Properties predicted by machine learning (not first-principles results):

[ML-r²SCAN+rVV10] Se0.43As0.38Nb0.19 glass (remark: a learned potential made the glass): modulus of elasticity in tension = 27.5 GPa
[ML-r²SCAN+rVV10] Te0.64Zr0.22Se0.14 glass (remark: a learned potential made the glass): modulus of elasticity in tension = 24.5 GPa